Properties predicted by machine learning for possibly hypothetical materials (not first-principles results).

tetragonal MgZnSnSe4 (I-4, #82) was studied in ML-r²SCAN and r²SCAN+rVV10, where its low-frequency dielectric constant equals 9.1. Within ML-PBEsol+U, triclinic TiFe7Br8NO7 (P-1, #2) is found to have a low-frequency dielectric constant of 13.6. Ba7Sn(BO3)6 (R-3) was studied in ML-r2SCAN, where its low-frequency dielectric constant equals 11.4. Within ML-r²SCAN+U+rVV10, with HSE06's ε∞, orthorhombic Fe2Mo3Se12 (Pbcn, #60) is found to have a low-frequency dielectric constant of 13.0. Rb2MgThSe4 (P2/m) was studied in ML-r²SCAN and r²SCAN+rVV10, where its low-frequency dielectric constant equals 12.7. tetragonal TePb12WO16 (I-42d, #122) was studied in ML-r²SCAN+U and HSE06, where its low-frequency dielectric constant equals 21.0. tetragonal SmCu2O4 (I41/a, #88) was studied in ML-r²SCAN and HSE06, where its low-frequency dielectric constant equals 11.9. Within ML-r²SCAN and r²SCAN+rVV10, AuPS4 (P-1) is found to have a low-frequency dielectric constant of 6.6. Within ML-HSE06+D3, monoclinic FeSbSe2I (P21/m, #11) is found to have a low-frequency dielectric constant of 23.9. triclinic Ca8Cr3InV4O24 (P-1, #2) was studied in ML-r²SCAN+U, with HSE06's ε∞, where its low-frequency dielectric constant equals 48.5. trigonal AgPt2S3 (P-3m1, #164) was studied in ML-B3LYP, where its low-frequency dielectric constant equals 19.6. hexagonal MgW3O7 (P63, #173) was studied in ML-r²SCANh, where its low-frequency dielectric constant equals 12.8. Within ML-r2SCAN, rhombohedral Ba2LaTaO6 (R-3, #148) is found to have a low-frequency dielectric constant of 43.1. Ni2CoO3 (P63/mmc) was studied in ML-r²SCAN+U and HSE06, where its low-frequency dielectric constant equals 11.8. Within ML-r2SCAN, NaCu15P16N32 (I-4) is found to have a low-frequency dielectric constant of 11.2. Dion–Jacobson RbSr2Nb3O10 was studied in ML-r2SCAN, where its low-frequency dielectric constant equals 85. monoclinic CsCrAs2O7 (P21/c, #14) was studied in ML-r²SCAN+U, with HSE06's ε∞, where its low-frequency dielectric constant equals 7.7. orthorhombic ordered Rb0.5Li0.5Br (Cmcm, #63) was studied in ML-r²SCAN and r²SCAN+rVV10, where its low-frequency dielectric constant equals 6.05. orthorhombic CaBeSe2 (Pmn21, #31) was studied in ML-r²SCAN and r²SCAN+rVV10, where its low-frequency dielectric constant equals 10.6. Within ML-r²SCANh, trigonal LaIrNb6O12 (P-31m, #162) is found to have a low-frequency dielectric constant of 19.6. Within ML-r²SCAN and r²SCAN+rVV10, Ba2Ca4AsP3 (P-3m1) is found to have a low-frequency dielectric constant of 14.7. Within ML-r²SCAN and r²SCAN+rVV10, orthorhombic CoH9C14BrN (Pnma, #62) is found to have a low-frequency dielectric constant of 4.02. Within ML-r2SCAN, monoclinic BeZn2Ga6O12 (C2, #5) is found to have a low-frequency dielectric constant of 9.5. Within ML-r2SCAN, cubic BaAu6O4 (Fm-3m, #225) is found to have a low-frequency dielectric constant of 9.4. monoclinic Ca2Sn2As3P (C2, #5) was studied in ML-r²SCAN and r²SCAN+rVV10, where its low-frequency dielectric constant equals 14.9. Within ML-r²SCAN and r²SCAN+rVV10, triclinic Sr12Ca3ZrSe15S2 (P-1, #2) is found to have a low-frequency dielectric constant of 12.0. Within ML-r2SCAN, rhombohedral MgBeSeS (R3m, #160) is found to have a low-frequency dielectric constant of 7.1. Within ML-r²SCAN+U and HSE06, monoclinic manganese niobate (MnNb2O6) (C2/m, #12) is found to have a low-frequency dielectric constant of 21.5. monoclinic MgCd2ZnTe4 (P2/c, #13) was studied in ML-r2SCAN, where its low-frequency dielectric constant equals 9.7. Within ML-r²SCAN+U and HSE06, orthorhombic Sr2NiO4 (C222, #21) is found to have a low-frequency dielectric constant of 17.1. Within ML-r²SCAN and r²SCAN+rVV10, Zn2Cd3SeS4 (I-4m2) is found to have a low-frequency dielectric constant of 9.0. orthorhombic tellurium monoxide (TeO) (Pca21, #29) was studied in ML-r²SCAN and r²SCAN+rVV10, where its low-frequency dielectric constant equals 18.5.